Values estimated by a neural network for real and hypothetical materials (not calculations).

ML-DFT-r2SCAN predicts that orthorhombic ordered ZrAs$_{0.25}$P$_{0.75}$Pd (Cmmm, no. 65) has a L* (CIELAB colour) of 75.2.
ML-DFT-r2SCAN gives cubic Hf$_{4}$Ru$_{7}$Si$_{6}$ (Im$\bar{3}$m, no. 229) a L* (CIELAB colour) of 77.9.
ML-DFT-r2SCAN gives tetragonal Au$_{2}$InSc$_{2}$ (P4/mbm, no. 127) a L* (CIELAB colour) of 78.9.
ML-DFT-r2SCAN gives Sc4AuS2 (Cmcm) a L* (CIELAB colour) of 70.9.
ML-DFT-r2SCAN gives YScIr2Ga4 (Amm2) a L* (CIELAB colour) of 76.7.
ML-DFT-r2SCAN gives tetragonal Al$_{5}$Ti (P4/nmm, no. 129) a L* (CIELAB colour) of 83.7.
ML-DFT-r2SCAN predicts that tetragonal MoSn$_{5}$V$_{4}$ (P4/mmm, no. 123) has a L* (CIELAB colour) of 77.0.
ML-DFT-r2SCAN gives TiGa2Al (I4/mmm) a L* (CIELAB colour) of 77.6.
ML-DFT-r2SCAN predicts that monoclinic BRh$_{3}$Si (C2/m, no. 12) has a L* (CIELAB colour) of 76.4.
ML-DFT-r2SCAN predicts that tetragonal GaPd$_{2}$Pt$_{3}$ (P4/mmm, no. 123) has a L* (CIELAB colour) of 84.7.
ML-DFT-r2SCAN predicts that monoclinic Ge$_{3}$PdSc (P2/m, no. 10) has a L* (CIELAB colour) of 79.2.
ML-DFT-r2SCAN predicts that monoclinic Fe$_{4}$Ga$_{6}$PdY$_{2}$ (P2$_{1}$/c, no. 14) has a L* (CIELAB colour) of 77.3.
ML-r2SCAN+rVV10 gives orthorhombic GaSe$_{3}$Sn (Cmc2$_{1}$, no. 36) a L* (CIELAB colour) of 62.9.
ML-DFT-r2SCAN gives trigonal In$_{6}$La$_{2}$Mg (P$\bar{3}$m1, no. 164) a L* (CIELAB colour) of 83.0.
ML-DFT-r2SCAN predicts that tetragonal Mn$_{3}$Rh$_{4}$Sb (I4/mmm, no. 139) has a L* (CIELAB colour) of 75.8.
ML-DFT-r2SCAN gives orthorhombic AuMgPt (Imma, no. 74) a L* (CIELAB colour) of 82.8.
ML-DFT-r2SCAN predicts that tetragonal Au$_{2}$Hf$_{4}$Mn (P4$_{2}$/m, no. 84) has a L* (CIELAB colour) of 77.1.
ML-DFT-r2SCAN predicts that cubic Al$_{4}$NdTi (F$\bar{4}$3m, no. 216) has a L* (CIELAB colour) of 81.3.
ML-DFT-r2SCAN predicts that monoclinic In$_{6}$La (P2$_{1}$/m, no. 11) has a L* (CIELAB colour) of 86.0.
ML-DFT-r2SCAN predicts that tetragonal Ag$_{5}$Ge$_{2}$Pd$_{5}$Sc$_{2}$ (P4/mmm, no. 123) has a L* (CIELAB colour) of 78.9.
ML-DFT-r2SCAN predicts that monoclinic B$_{3}$SbTi$_{2}$V$_{2}$ (C2, no. 5) has a L* (CIELAB colour) of 76.6.
ML-DFT-r2SCAN predicts that tetragonal Au$_{2}$WZn (P4/mmm, no. 123) has a L* (CIELAB colour) of 80.3.
ML-r2SCAN+rVV10 gives Ba16Pa3BiCl12 (R-3m) a L* (CIELAB colour) of 60.4.
ML-DFT-r2SCAN predicts that trigonal Fe$_{5}$Ga$_{10}$La$_{2}$Si$_{10}$Sr$_{3}$ (P$\bar{3}$m1, no. 164) has a L* (CIELAB colour) of 76.7.